compound, symmetry, theory, phonon-limited resistivity at 300 K [μΩ cm]
Zr4C3O, R-3m, ML-r²SCAN, 29.5
ReN, P-6m2, ML-GGA-PBEsol, 12.8
CeIrGe3, I4mm, ML-r²SCAN, 39.4
Sr5AuP, P21/m, ML-r²SCAN, 72
Ni2SiTe4, P-3m1, ML-r²SCAN, 47
Sr2Al7Ge, P4/mmm, ML-r²SCAN, 20.3
Ca2Pt8As3Se5, P1, ML-GGA-PBEsol, 91
Co2AgRu2PtRh2, P21/m, ML-GGA-PBEsol, 27.0
AgGa, P-6m2, ML-GGA-PBEsol, 8.2
Ir4Si5, P21/m, ML-r²SCAN, 29.4
Ca2Ru6Al, Fm-3m, ML-r²SCAN, 47
BiTe16Pd3Au2, Cm, ML-r²SCAN, 74
La2RuRh3, P63/mmc, ML-r²SCAN, 48
RhZn3, P-62m, ML-r²SCAN, 14.5
MgRh6SiP3, P-6, ML-GGA-PBEsol, 94
Mg3PaIn3Ni3Ge4, Imm2, ML-r²SCAN, 45.9
Sc3Mg3As, P-3m1, ML-GGA-PBEsol, 46.0
Pt4Se5S, Pmmn, ML-r²SCAN, 39.5
AgIr2, Pnma, ML-GGA-PBEsol, 18.4
BaRh2Ge2, I4/mmm, ML-r²SCAN, 20.9
Cr2ZrIn, Fm-3m, ML-PBEsol + SOC, 52
Nb5F6, P63/mcm, ML-GGA-PBEsol, 152
Hf7Si19Ni21W9, Pmmm, ML-r²SCAN, 71
Ge3Ag, Pm-3m, ML-r²SCAN, 14.4
AuHgTl, C2/m, ML-GGA-PBEsol, 26.2
VFeCu2, I4/mmm, ML-r²SCAN, 14.5
Sc3CrO, Cmcm, ML-r²SCAN, 127
NbNi12Ge3, P4/mmm, ML-GGA-PBEsol, 42.1
AgGeS, P3m1, ML-r²SCAN, 40.9
Sn7WO16, Immm, ML-r²SCAN, 29.1
DyCuGa3, I-4m2, ML-r²SCAN, 16.6
Ti4ZrN5, P-6m2, ML-r²SCAN, 35.5